- Ta3BeB3 [Cmcm, No. 63], (110) surface plane: ML-DFT-r2SCAN surface energy 3.67 J/m2
- Cs3PuF7 [Cm], (40-3) surface: ML-r2SCAN+U+rVV10 surface energy 0.32 J/m2
- Al9VNi7RuPt6 [Cmcm, No. 63], (001) surface plane: ML-DFT-r2SCAN surface energy 1.81 J/m2
- Ba3Ge2Si2Te [I-42m, No. 121], (102) surface plane: ML-r2SCAN+rVV10 surface energy 0.55 J/m2